# Estimates from a network trained on simulations for materials that may not exist

We ran ML-HSE06 + spin-orbit coupling on the Ge1−xSnx (x = 0.125)/ZnSe heterojunction, strained to Si0.5Ge0.5 (001) (remark: this method failed a lab check) and found that its electron barrier from the first layer into the second is 0.14 eV.

We ran ML-HSE06 + spin-orbit coupling on the CdTe/Hg0.375Cd0.625Se0.5625Te0.4375 heterojunction, strained to CdTe (110) (remark: this method failed a lab check) and found that its electron barrier from the first layer into the second is -0.97 eV.

When C7H6N2S2 (1 0 -1) in P21/c is calculated with ML-r2SCAN+rVV10, the surface energy is 0.14 J/m2.

When Zr(0001) on MgCO3(10−14) (calcite structure) is calculated with ML-r2SCAN+rVV10 with HSE06 band edges, the electron barrier is 2.02 eV.